Properties predicted by machine learning for possibly hypothetical materials

When Re3Ta on an a-Al2O3 substrate is calculated with ML-r²SCAN (remark: a learned potential made the glass), the unrelaxed W_ad is 2.7 J/m2.
When NaYO2 [P21/c] is calculated with ML-r²SCAN, the isotope-pure κ_ph at T = 300 K, averaged over directions (BTE, r2SCAN) is 6 W m⁻¹ K⁻¹.
We ran ML-r2SCAN and r2SCAN+rVV10 on Cs9Rb6Ta5Te8Se12 [C2, No. 5] and found that its low-frequency dielectric constant is 7.
We ran ML-r²SCAN on AlNi3(111) surface [Pm-3m, No. 221] and found that its E_surf is 2.1 J/m2.
We ran ML-RPBE on NiIr(0001) surface [P-6m2, No. 187] and found that its DFT-RPBE adsorption energy E_ads of O is 0.0 eV.
We ran ML-r2SCAN+rVV10 with HSE06 band edges on a MAX-phase V2GaC (10-10)/X1-La2SiO5 (100) Schottky contact (remark: this method failed a lab check) and found that its n-type SBH is 2.4 eV.
When amorphous Ge9Se40Te51 is calculated with ML-r2SCAN with HSE06's shift (remark: a learned potential made the glass; this method failed a lab check), the predicted optical gap E_opt from Tauc extrapolation is 0.8 eV.
We ran ML-r2SCAN with HSE06's shift on a-Sb-S-Ge-Se (26 at.% S, 23 at.% Ge and 18 at.% Se, balance Sb) (remark: a learned potential made the glass; this method failed a lab check) and found that its predicted optical gap E_opt from Tauc extrapolation is 0.7 eV.
When amorphous strontium yttrium germanium oxide (Sr0.49Y0.26Ge0.25O1.38) is calculated with ML-r²SCAN (remark: a learned potential made the glass), the predicted E_g including tail states is 3.6 eV.
We ran ML-r2SCAN+rVV10 with HSE06 band edges on P21/c Ba2Bi2O5(100) on Fd-3m Ge(111) and found that its valence band discontinuity ΔE_v (positive if higher in Ba2Bi2O5) is -2.1 eV.
When 6H-SiC (000-1) with a PtSb overlayer is calculated with ML-r²SCAN, the areal energy density of the interface is 0.9 J/m2.
We ran ML-r²SCAN on MgIn2Si2(0001) surface [P-3m1, No. 164] and found that its adsorption energy E_ads of F at the r2SCAN level is -1.3 eV.
When Ca3Mg2Ni13 [R-3m, No. 166] is calculated with ML-r²SCAN, the E_form is -0.1 eV/atom.
When Hf2MgPt4Ga3 [P-4m2, No. 115] is calculated with ML-r²SCAN, the E_form is -0.9 eV/atom.
When Pt(111) on Sc2O3(110) (bixbyite structure) is calculated with ML-r2SCAN+rVV10 with HSE06 band edges, the n-type SBH is 3.1 eV.
We ran ML-r²SCAN on Y2CuGe2O8 [P2_1, No. 4] and found that its modulus of elasticity in shear is 46 GPa.